## Ca<sub>5</sub>AgIr<sub>4</sub> (space group P4/mmm, tetragonal)
ML-DFT-r2SCAN results
predicted band gap with spin-orbit coupling: 0.00 eV

## C<sub>4</sub>H<sub>8</sub>BrLiO<sub>2</sub> (space group P2<sub>1</sub>2<sub>1</sub>2<sub>1</sub>, orthorhombic)
ML-DFT-HSE06 results
predicted band gap with spin-orbit coupling: 6.41 eV

## Lu6Sb3TeSe2 (space group Fmmm)
ML-DFT-r2SCAN results
predicted band gap with spin-orbit coupling: 0.00 eV

## C<sub>6</sub>H<sub>6</sub>ClBr (space group Pnma, orthorhombic)
ML-DFT-HSE06 results
predicted band gap with spin-orbit coupling: 4.46 eV

## Sc<sub>2</sub>Pd<sub>4</sub>InSn<sub>3</sub> (space group P-4m2, tetragonal)
ML-DFT-r2SCAN results
predicted band gap with spin-orbit coupling: 0.00 eV

## EuPdSn<sub>2</sub> (space group Cmcm, orthorhombic)
ML-DFT-r2SCAN results
predicted band gap with spin-orbit coupling: 0.00 eV

## Mo<sub>2</sub>RhGe<sub>2</sub> (space group P4/mbm, tetragonal)
ML-DFT-r2SCAN results
predicted band gap with spin-orbit coupling: 0.00 eV

## Ta<sub>8</sub>Nb<sub>5</sub> (space group P-1, triclinic)
ML-DFT-r2SCAN results
predicted band gap with spin-orbit coupling: 0.00 eV

## BaCaNi<sub>8</sub>Sb<sub>6</sub>P<sub>6</sub> (space group P6<sub>3</sub>, hexagonal)
ML-r2SCAN+rVV10 results
predicted band gap with spin-orbit coupling: 0.00 eV

## Er<sub>3</sub>CSe<sub>2</sub> (space group Immm, orthorhombic)
ML-DFT-r2SCAN results
remark: 4f levels left out
predicted band gap with spin-orbit coupling: 0.00 eV

## CsAuSnSe<sub>3</sub> (space group C2/m, monoclinic)
ML-r2SCAN+rVV10 results
predicted band gap with spin-orbit coupling: 1.39 eV

## Al2Pd9Bi (space group P4/mmm)
ML-DFT-r2SCAN results
predicted band gap with spin-orbit coupling: 0.00 eV

## C<sub>11</sub>H<sub>12</sub>Ag<sub>4</sub>O (space group Amm2, orthorhombic)
ML-DFT-HSE06 results
predicted band gap with spin-orbit coupling: 2.82 eV

## CdYAgSSe2 (space group Cmcm)
ML-DFT-HSE06 results
predicted band gap with spin-orbit coupling: 1.93 eV

## RbSi<sub>2</sub>S<sub>4</sub> (space group P-1, triclinic)
ML-r2SCAN+rVV10 results
predicted band gap with spin-orbit coupling: 2.98 eV

## TlNbSe<sub>3</sub> (space group P2<sub>1</sub>2<sub>1</sub>2<sub>1</sub>, orthorhombic)
ML-DFT-HSE06 results
predicted band gap with spin-orbit coupling: 0.67 eV

## Ba<sub>2</sub>PtCdZn (space group P2<sub>1</sub>/m, monoclinic)
ML-DFT-r2SCAN results
predicted band gap with spin-orbit coupling: 0.00 eV

## GeTe<sub>7</sub>W<sub>8</sub>O<sub>32</sub> (space group P1, triclinic)
ML-DFT-HSE06 results
predicted band gap with spin-orbit coupling: 1.38 eV

## Ta2VO7F (space group Cmmm)
ML-DFT-r2SCAN results
predicted band gap with spin-orbit coupling: 1.73 eV

## Ca<sub>2</sub>RhZrO<sub>6</sub> (space group P2<sub>1</sub>/c, monoclinic)
ML-DFT-r2SCAN results
predicted band gap with spin-orbit coupling: 0.01 eV

## SrNa<sub>2</sub>SiS<sub>4</sub> (space group P-1, triclinic)
ML-DFT-HSE06 results
predicted band gap with spin-orbit coupling: 4.25 eV

## Fr<sub>3</sub>Ba<sub>5</sub>Co<sub>3</sub>H<sub>22</sub>Rh (space group P-1, triclinic)
ML-DFT-HSE06 results
predicted band gap with spin-orbit coupling: 1.58 eV

## CsK<sub>3</sub>Rb<sub>6</sub>Na<sub>2</sub>Se<sub>6</sub>S<sub>18</sub> (space group P-1, triclinic)
ML-DFT-r2SCAN results
predicted band gap with spin-orbit coupling: 2.16 eV

## Ca7V7SbO24 (space group C2/c)
ML-DFT-r2SCAN results
predicted band gap with spin-orbit coupling: 0.20 eV

## Fr3PrSb2 (space group I-42d)
ML-HSEsol results
remark: 4f levels left out
predicted band gap with spin-orbit coupling: 1.20 eV

## Ca<sub>2</sub>In<sub>2</sub>Se<sub>5</sub> (space group P-3m1, trigonal)
ML-DFT-HSE06 results
predicted band gap with spin-orbit coupling: 1.08 eV

## Ca<sub>6</sub>HfSe<sub>8</sub> (space group Fm-3m, cubic)
ML-r2SCAN+rVV10 results
predicted band gap with spin-orbit coupling: 2.10 eV

## TbGe3IrRh3 (space group P-3, No. 147)
ML-DFT-r2SCAN results
remark: 4f levels left out
predicted band gap with spin-orbit coupling: 0.00 eV

## Ac<sub>11</sub>W<sub>12</sub>O<sub>36</sub> (space group P1, triclinic)
ML-r2SCAN+U results
predicted band gap with spin-orbit coupling: 1.39 eV

## ZrPdPt<sub>2</sub> (space group Immm, orthorhombic)
ML-DFT-r2SCAN results
predicted band gap with spin-orbit coupling: 0.00 eV

## SrSe (space group P4<sub>2</sub>/m, tetragonal)
ML-GW (G₀W₀@HSE06) results
predicted band gap with spin-orbit coupling: 3.83 eV

## Sn<sub>20</sub>H<sub>19</sub>NO<sub>4</sub>S (space group P1, triclinic)
ML-DFT-HSE06 results
predicted band gap with spin-orbit coupling: 1.61 eV